These calculated values have been blurred a little, so none is exact

Task: estimate the approximate DFT-r2SCAN result for diffusion of gallium-site magnesium via gallium vacancies in β-Ga2O3 (space group C2/m) (charge state -4) (remark: The guest and the vacancy have formal charges of one sign, so they may repel, and be kept together only by the definition).
Answer: migration barrier height along [0 1 0] 2.02 eV

Q: What does approximate DFT-r2SCAN give for Ag migration by the interstitial mechanism in SiGe (space group F-43m) (ordered zinc-blende, charge +1)?
A: The 3D migration barrier is 0.6 eV.

Task: estimate the approximate DFT-r2SCAN result for diffusion of copper-site vanadium via copper vacancies in fcc Cu (space group Fm-3m).
Answer: 3D migration barrier 0.63 eV

Q: What does approximate DFT-r2SCAN give for Pt migration by the interstitial mechanism in CdTe (space group F-43m) (zinc-blende, charge 0)?
A: The 3D migration barrier is 0.54 eV.

Q: What does approximate DFT-r2SCAN give for diffusion of tantalum-site copper via tantalum vacancies in rocksalt TaC (space group Fm-3m)?
A: The 3D migration barrier is 3.83 eV.

Task: estimate the approximate DFT-HSE06 result for Fe migration by the interstitial mechanism in SiC (space group F-43m) (3C, charge 0, unpaired electrons: 2).
Answer: 3D migration barrier 2.2 eV

Q: What does approximate DFT-r2SCAN give for palladium diffusing interstitially in bixbyite Sc2O3 (space group Ia-3) (charge state 0)?
A: The 3D migration barrier is 0.59 eV.

Task: estimate the approximate DFT-HSE06 result for argon diffusing interstitially in hexagonal BN (space group P63/mmc) (charge state 0).
Answer: E_mig within the (0 0 1) plane 0 eV

Task: estimate the approximate DFT-r2SCAN result for Cl migration by the vacancy mechanism in SnO (space group P4/nmm) (tetragonal, on O's site, paired with a vacancy of O, charge +1).
Answer: E_mig within the (0 0 1) plane 1.48 eV

Q: What does approximate DFT-HSE06 give for Al migration by the interstitial mechanism in GaN (space group P63mc) (wurtzite, charge +3)?
A: The E_mig within the (0 0 1) plane is 1.03 eV.

Q: What does approximate DFT-HSE06 give for diffusion of calcium-site zinc via calcium vacancies in fluorite-type CaF2 (space group Fm-3m) (charge state -2)?
A: The 3D migration barrier is 1.72 eV.

Task: estimate the approximate DFT-r2SCAN result for hafnium diffusing interstitially in corundum Al2O3 (space group R-3c) (charge state +2).
Answer: migration barrier height along [0 0 1] 2.71 eV